BiCa4SbS [P2221, No. 17] / ML-r2SCAN+rVV10 / m_e*: 0.59 mₑ